Machine-learning estimates, not calculations

estimated r²SCAN+rVV10 gives the Cd(10-11)/TbHg(110) interface a work of separation of 1.75 J/m².
estimated r²SCAN+rVV10 gives the SiTe2(10-10)/Ti2O(01-11) interface a work of separation of 2.01 J/m².
estimated r²SCAN+rVV10 predicts that Al(111) on ZnGa2O4(001) (spinel structure) (remark: this method failed a lab check: a work of adhesion's change between two substrates) has a work of separation of 1.25 J/m².
estimated r²SCAN+rVV10 gives the FePt(100)/Co2Si(100) interface a work of separation of 5.14 J/m².
estimated r²SCAN+rVV10 gives Im-3m Nb(111) on Fm-3m ScN(100) (remark: this method failed a lab check: work of separation) a work of separation of 2.4 J/m².
estimated r²SCAN+rVV10 predicts that the Nb2AlC(0001)/K2Se(110) interface (remark: this method failed a lab check: work of separation) has a work of separation of 1.29 J/m².
estimated r²SCAN+rVV10 gives the Mg2Si(111)/hexagonal Si3N4(0001) interface a work of separation of 2.66 J/m².
estimated r²SCAN+rVV10 predicts that the Ag(110)/InGaAs2(112) [zincblende (110)] interface (remark: this method failed a lab check: work of separation) has a work of separation of 1.2 J/m².
estimated r²SCAN+rVV10 gives the Ti2GaN(10-11)/Ni3Se2(10-11) interface a work of separation of 2.04 J/m².
estimated r²SCAN+rVV10 predicts that Fd-3m HfMo2(110) on Pnma LaGaO3(001) (remark: this method failed a lab check: work of separation) has a work of separation of 3.2 J/m².
estimated r²SCAN+rVV10 gives the LaOF(101)/ZnSnP2(110) interface a work of separation of 0.61 J/m².
estimated r²SCAN+rVV10 gives the Ti2GaN(0001)/GaP(100) interface (remark: this method failed a lab check: work of separation) a work of separation of 3.45 J/m².
estimated r²SCAN+rVV10 gives the Ti3Al(0001)/NaBr(110) interface (remark: this method failed a lab check: work of separation) a work of separation of 0.79 J/m².
estimated r²SCAN+rVV10 predicts that the NbSe2(0001)/Ba2ZnN2(101) interface (remark: this method failed a lab check: work of separation) has a work of separation of 0.78 J/m².
estimated r²SCAN+rVV10 gives the Nb4O5(100)/Cu(110) interface a work of separation of 2.71 J/m².
estimated r²SCAN+rVV10 gives the TiAl(110)/NdPt2(111) interface a work of separation of 3.18 J/m².